Calculated results with some random noise added

Within approximate HSE, a Ga vacancy defect paired with a W-on-In substitution in monoclinic GaInO4Zn [P2/m, #10] (ordered alloy phase) (remark: W_In–v_Ga(0) can rearrange into a lower defect; W_In–v_Ga can rearrange into a lower defect; W_In(+3) may not be converged; v_Ga can rearrange into a lower defect) is found to have an E_bind for W_In (q = +3) + Vac_Ga (q = -3) -> (W_In-Vac_Ga) (q = 0) (positive means attraction) of 3.03 eV.

Within approximate HSE, a Sn-on-Ga substitution paired with a S-on-N substitution in GaN is found to have an E_bind for S_N (q = +1) + Sn_Ga (q = +1) -> (S_N-Sn_Ga) (q = +2) (positive means attraction) of -1.12 eV.